# Predictions of a model fitted to DFT for possibly hypothetical materials (not calculations)

MgAs4 [P4_12_12, tetragonal], arsenic-site germanium (Ge_As) | ML-r2SCAN with HSE06 band edges (remark: further charges may be stable) | (0/−1) thermodynamic transition level above the valence band edge: 0.16 eV